Machine-learning estimates, not calculations

fcc Cu (111)/orthorhombic ScGe (111) / ML-predicted r²SCAN+rVV10 / work of separation: 2.4 J/m²
R3m NiS(11-20) on Pm-3m CoAl(110) / ML-predicted r²SCAN+rVV10 / work of separation: 2.3 J/m²
orthorhombic TaNi$_{3}$ (001)/cubic SrTiO$_{3}$ (110) / ML-predicted r²SCAN+rVV10 (remark: this method failed a lab check: work of separation) / work of separation: 1.6 J/m²
orthorhombic AlInN$_{2}$ (010) [wurtzite (10-10)]/trigonal HfSe$_{2}$ (0001) / ML-predicted r²SCAN+rVV10 / work of separation: 0.5 J/m²
C15 MgCu$_{2}$ (110)/α-W (110) / ML-predicted r²SCAN+rVV10 / work of separation: 3.8 J/m²
Fm-3m YH2(110) on I4/mmm In(101) / ML-predicted r²SCAN+rVV10 / work of separation: 1.5 J/m²
P3121 IrGe4(0001) on P-3m1 Ti2O(01-11) / ML-predicted r²SCAN+rVV10 / work of separation: 3.2 J/m²
tetragonal FePt (101)/cubic TiN (100) / ML-predicted r²SCAN+rVV10 / work of separation: 2 J/m²